Neural-network predictions for materials that may not exist (not first-principles results)

| Crystal | Space group | System | Method | Remark | Result |
|---|---|---|---|---|---|
| TcGeAl3 (001) | I4mm | - | ML-r2SCAN | - | r²SCAN adsorption energy of NH3 -0.84 eV |
| FeSi-structured CoSi(110)/Ru(0001) interface | - | - | ML-r²SCAN+rVV10 | this method failed a lab check | reversible work per unit area to separate the interface into two free surfaces 4.27 J/m2 |
| Ti2CrB2 | P4/mbm | - | ML-PBEsol | - | estimated E_gap 0.00 eV |
| film of largely disordered La3Ru on amorphous Al2O3 | - | - | ML-r2SCAN | a learned potential made the glass; this method failed a lab check | gate electrode EWF 3.23 eV |
| a-BaO-Al2O3-SiO2 (38.1 mol% SiO2 and 19 mol% Al2O3, balance BaO) | - | - | ML-r2SCAN | a learned potential made the glass | low-frequency dielectric constant 9.6 |
| tetragonal NbP(101) grown on cubic Ge(110) | - | - | ML-r²SCAN+rVV10 | this method failed a lab check | work per unit area to separate the interface into two free surfaces 2.28 J/m2 |
| NiTe4Pd | C2/m | Te and Pd on each other's sites, charge: 0 | ML-r2SCAN | - | total energy change on exchanging the positions of two nearby atoms 1.47 eV |
| PCl3 | Pnma | - | ML-r²SCAN+rVV10 | - | electron effective mass 2.20 m_0 |
| InGa2Cu4Pd2Cl18 | Pnn2 | - | ML-r²SCAN+rVV10 | - | estimated E_gap 0.21 eV |
| amorphous Bi2O3/Al2O3-doped HfO2 (7.3 mol% Bi2O3 and 5.6 mol% Al2O3) | - | - | ML-r²SCAN+rVV10 | a learned potential made the glass | formation energy E_f -3.42 eV/atom |
| Sr3B2N4 | Pm-3m | - | ML-r2SCAN | without LO-TO splitting | top zone-centre optical mode 1765 1/cm |
| Ca3Cu8O11 | Cmmm | - | ML-r²SCAN+U | - | electron effective mass 2.09 m_0 |